Estimates for ideal, clean interfaces

ruthenium aluminide (100) (Pm-3m)/MgCu₂(100) (Fd-3m) junction / surrogate r²SCAN+rVV10 / interface separation energy 4.02 J m⁻²
R-3m KLaO2(0001) on P-3m1 SrMg2As2(0001) / surrogate r²SCAN+rVV10 / interface separation energy 0.25 J m⁻²
hafnium monosilicide (001) (Pnma)/aluminum fluoride (11-20) (R-3c) junction / surrogate r²SCAN+rVV10 (remark: this method failed a lab check: work of separation) / interface separation energy 0.74 J m⁻²
lithium fluoride (100) (Fm-3m)/sodium bromide (100) (Fm-3m) junction / surrogate r²SCAN+rVV10 / interface separation energy 0.22 J m⁻²
Ti-terminated pentatitanium trisilicide (10−11) with a CuAu(101) overlayer / surrogate r²SCAN+rVV10 (remark: this method has passed no lab check, and failed one on pairs that react) / work of interfacial separation per unit area 3.29 J m⁻²
zinc telluride (100) (F-43m)/magnesium phosphide (100) (Ia-3) junction / surrogate r²SCAN+rVV10 / interface separation energy 1.04 J m⁻²
Sn-terminated strontium stannate (010) with a ruthenium aluminide (110) overlayer / surrogate r²SCAN+rVV10 (remark: this method failed a lab check: a work of adhesion's change between two substrates) / work of interfacial separation per unit area 2.43 J m⁻²
LaMg₃(111) (Fm-3m)/NbIr₃(111) (Pm-3m) junction / surrogate r²SCAN+rVV10 / interface separation energy 3.59 J m⁻²
titanium ditelluride (0001) (P-3m1)/iron palladium (101) (P4/mmm) junction / surrogate r²SCAN+rVV10 / interface separation energy 1.28 J m⁻²
Fm-3m RbI(110) on Ima2 Ca2Ga2O5(010) / surrogate r²SCAN+rVV10 / interface separation energy 0.57 J m⁻²
NbIr(110) (P4/mmm)/ErAuSn(110) (F-43m) junction / surrogate r²SCAN+rVV10 (remark: this method failed a lab check: work of separation) / interface separation energy 3.32 J m⁻²
manganese aluminum (001) (P4/mmm)/Ir₃Si(001) (I4/mcm) junction / surrogate r²SCAN+rVV10 / interface separation energy 5.21 J m⁻²